Estimated by a model fitted to DFT

compound & method & remark & result \\
\hline
Cu(001) on Ta2C(0001) (anti-CdI2 structure) & estimated r²SCAN+rVV10 & this method has passed no lab check, and failed one on pairs that react & interface separation energy 4.7 J/m^2 \\
Pnma Ru2Si(010) on Fm-3m LaMg3(110) & estimated r²SCAN+rVV10 & - & work of separation per unit area 3.2 J/m^2 \\
Fm-3m Cu(111) on P42/mnm MgF2(100) & estimated r²SCAN+rVV10 & this method failed a lab check: work of separation & work of separation per unit area 0.4 J/m^2 \\
Fm-3m Co2FeAl(100) on P-6m2 WC(10-10) & estimated r²SCAN+rVV10 & - & work of separation per unit area 5.9 J/m^2 \\
K2PtCl4(001) (P4/mmm)/Rb2SnCl6(100) (Fm-3m) interface & estimated r²SCAN+rVV10 & - & work of separation per unit area 0.6 J/m^2 \\
LaPt$_2$(110) (Fd-3m)/HoS(100) (Fm-3m) & estimated r²SCAN+rVV10 & - & work of separation per unit area 2 J/m^2 \\
TmTl(111) (Pm-3m)/BaAg$_2$(011) (Imma) & estimated r²SCAN+rVV10 & - & work of separation per unit area 1.4 J/m^2 \\
CuPd(110) on Pd2Si(0001) (Fe2P structure) & estimated r²SCAN+rVV10 & this method has passed no lab check, and failed one on pairs that react & interface separation energy 3.1 J/m^2 \\
TmIn$_3$(110) (Pm-3m)/Rh(110) (Fm-3m) & estimated r²SCAN+rVV10 & - & work of separation per unit area 3.8 J/m^2 \\
Fm-3m Ca(111) on Pm-3m LuPd(100) & estimated r²SCAN+rVV10 & - & work of separation per unit area 2.4 J/m^2 \\
Rh(111) coating on SnO$_2$(110) & estimated r²SCAN+rVV10 & this method failed a lab check: a work of adhesion's change between two substrates & interface separation energy 1.8 J/m^2 \\
Ta$_2$C(10-10) (P-3m1)/TaTe$_4$(100) (P4/mcc) & estimated r²SCAN+rVV10 & - & work of separation per unit area 2.5 J/m^2 \\
MoO$_2$(100) (P2$_1$/c)/MoS$_2$(0001) (P6$_3$/mmc) & estimated r²SCAN+rVV10 & this method failed a lab check: work of separation & work of separation per unit area 0.6 J/m^2 \\
YB$_{12}$(110) (Fm-3m)/Ti$_3$B$_4$(001) (Immm) & estimated r²SCAN+rVV10 & - & work of separation per unit area 4.8 J/m^2 \\
Be(0001) (P6$_3$/mmc)/Ag$_2$SeO$_4$(001) (Fddd) & estimated r²SCAN+rVV10 & this method failed a lab check: work of separation & work of separation per unit area 4 J/m^2 \\
GaAs(110) (F-43m)/BaCu$_2$Se$_2$(100) (Pnma) & estimated r²SCAN+rVV10 & - & work of separation per unit area 1.2 J/m^2 \\
SrMg(110) (Pm-3m)/CuI(110) (F-43m) & estimated r²SCAN+rVV10 & this method failed a lab check: work of separation & work of separation per unit area 1.2 J/m^2 \\
K$_2$PtS$_2$(001) (Immm)/Bi$_4$Ge$_3$O$_{12}$(110) (I-43d) & estimated r²SCAN+rVV10 & - & work of separation per unit area 0.9 J/m^2 \\
Ti$_5$Si$_4$(101) (P4$_1$2$_1$2)/RuSi(110) (P2$_1$3) & estimated r²SCAN+rVV10 & this method failed a lab check: work of separation & work of separation per unit area 4 J/m^2 \\
V(110) coating on Re-terminated ReB$_2$(0001) & estimated r²SCAN+rVV10 & this method has passed no lab check, and failed one on pairs that react & interface separation energy 6.1 J/m^2 \\
Co$_2$MnAl(110) (Fm-3m)/PbTiO$_3$(100) (Pm-3m) & estimated r²SCAN+rVV10 & this method failed a lab check: work of separation & work of separation per unit area 2.1 J/m^2 \\
Pt$_2$B(0001) (P6$_3$/mmc)/CuRhO$_2$(10-14) (R-3m) & estimated r²SCAN+rVV10 & this method failed a lab check: work of separation & work of separation per unit area 1.5 J/m^2 \\
R-3m RbLuS2(10-11) on F-43m YPtSb(110) & estimated r²SCAN+rVV10 & - & work of separation per unit area 0.7 J/m^2 \\
Mo$_5$Si$_3$(110) (I4/mcm)/YZn(110) (Pm-3m) & estimated r²SCAN+rVV10 & - & work of separation per unit area 3.1 J/m^2 \\